According to ML-r2SCAN+D4, from the Fermi surface, PbRa3 (R-3m) has a ⟨ωp⟩ of 1.51 eV.